# Machine-learning estimates for known or invented materials (not simulated directly)

We ran ML-HSEsol on monoclinic Ba₂MgSb₂ (space group C2, no. 5) and found that its electronic permittivity is 8.9.

When tetragonal Rb₂PdF₄ (space group I4/mmm, no. 139) is calculated with ML-r²SCAN+U and HSE06, the electronic permittivity is 2.18.

We ran ML-HSE06 on monoclinic Na₂ReF₇ (space group C2/c, no. 15) and found that its electronic permittivity is 2.11.

When orthorhombic SrGd₂O₄ (space group Cmcm, no. 63) is calculated with ML-r2SCAN, the electronic permittivity by r2SCAN is 4.02.